CaPd4Si12 (space group Im-3) by ML-r2SCAN → plasma frequency 4.03 eV
VIrAl (space group Pmm2) by ML-r2SCAN → plasma frequency 3.01 eV
Be₂MgBi₄ (space group P4̄m2) by ML-r2SCAN+rVV10 → plasma frequency 4.81 eV
Ba₃SrB₂₄ (space group P4/mmm) by ML-r2SCAN → plasma frequency 1.91 eV
Cr₂In₂TeS₃ (space group R3̄m) by ML-r2SCAN+rVV10 → plasma frequency 2.83 eV
ScRhGa (space group P6̄2m) by ML-r2SCAN → plasma frequency 3.37 eV
Mg₃In₄Sn₂ (space group C2/c) by ML-r2SCAN, from the Fermi surface → mean plasma frequency 5.84 eV
MoOs₁₄Ga (space group Cmmm) by ML-r2SCAN → plasma frequency 4.85 eV
Bi₄MgPd₅ (space group P4/mmm) by ML-r2SCAN → plasma frequency 5.39 eV
Ti3Mo2SiC4 (space group P63/mmc) by ML-r2SCAN → plasma frequency 3.26 eV
HfGe₃N₂ (space group Pm3̄m) by ML-r2SCAN, from the Fermi surface → mean plasma frequency 5.76 eV
Zr₂Tl₆In₃GaMo (space group P3̄m1) by ML-r2SCAN → plasma frequency 3.84 eV
SrZn2Sb2 (space group P-3m1) by ML-r2SCAN+rVV10 → plasma frequency 1.07 eV
Au2VSn3 (space group Cc) by ML-r2SCAN+rVV10 → plasma frequency 2.45 eV
Y₂CoZn (space group P4/mmm) by ML-r2SCAN → plasma energy in r2SCAN 3.80 eV
Ru₂AgCu₅ (space group Pbam) by ML-r2SCAN → plasma frequency 4.02 eV
Ca₂ZnGa (space group P4/mmm) by ML-r2SCAN → plasma frequency 5.63 eV
Sr₂Mg₅Cr₄Ge₆Au₄ (space group P3̄1m) by ML-r2SCAN → plasma frequency 2.65 eV
ZrNb2Sn4 (space group I4/mmm) by ML-r2SCAN → plasma frequency 2.81 eV
Ba3Mg4Sb4 (space group Immm) by ML-r2SCAN → plasma frequency 1.75 eV
TiAuIn (space group P6₃mc) by ML-r2SCAN → plasma frequency 1.28 eV
La2Zn18Ag2Au (space group P-3m1) by ML-r2SCAN → plasma frequency 4.17 eV
Ba4Al7InAu4 (space group P321) by ML-r2SCAN → plasma frequency 3.01 eV
SeAu₉In₂ (space group Amm2) by ML-r2SCAN → plasma frequency 4.72 eV